{"compound": "MgCo5", "space_group": "Imma, #74", "system": "(011) surface plane", "method": "ML-r2SCAN", "work function [eV]": 3.9}